Properties predicted by machine learning for real and hypothetical materials (not simulated directly):

crystal, space group, system, theory, result
Sr3Cu2O7(114) surface, "I4/mmm, No. 139", -, ML-r²SCAN, E_surf 0.83 J/m²
Os contact on AlAs(110), -, -, ML-r²SCAN, interface energy 1.95 J/m²
Ag2InAsS4(100) surface, "Pmn21, No. 31", from the bulk band edges, ML-r2SCAN+rVV10, ionization potential 5.73 eV
SrIn2Se2S2(011) surface, "Cccm, No. 66", -, ML-r2SCAN+rVV10, ionization potential 6.40 eV